Rough figures, taken from calculations and perturbed at random

monoclinic HfO2 in P21/c, nearest-neighbor pair of a Li_i interstitial and a Sr_Hf substitution / approximate HSE06 / binding energy (positive if they attract) (Sr_Hf(-2) + Li_i(+1) → Sr_Hf–Li_i(-1)) 0.48 eV